Machine-learning estimates, not calculations

Pm-3m Ti3AlN(110) on R-3m KSmS2(10-14)
functional: estimated r2SCAN+rVV10
remark: this method failed a lab check: work of separation
work per unit area to separate the interface into two free surfaces: 1.79 J m-2